Properties predicted by machine learning for materials that may not exist

## Ca2ScAgS4 (P2/m)
ML-DFT-r2SCAN results
highest polar longitudinal frequency: 357 cm-1

## Sr2Bi2Se5 (Pnma)
ML-r2SCAN and r2SCAN+rVV10 results
highest polar longitudinal frequency: 202 cm-1

## MoWO4 (Cmmm)
ML-PBEsol+U results
highest polar longitudinal frequency: 755 cm-1

## GdBiTe3 (R-3m)
ML-r2SCAN+rVV10 and HSE06 results
highest polar longitudinal frequency: 163 cm-1

## La3MgAlSe7 (P63)
ML-DFT-r2SCAN results
highest polar longitudinal frequency: 394 cm-1

## Tm2TeO5 (I4/m)
ML-DFT-r2SCAN results
highest polar longitudinal frequency: 722 cm-1

## BaAl2Te4 (Cccm)
ML-r2SCAN and r2SCAN+rVV10 results
highest polar longitudinal frequency: 346 cm-1

## TaOSCl7 (Pnma)
ML-DFT-r2SCAN results
highest polar longitudinal frequency: 1055 cm-1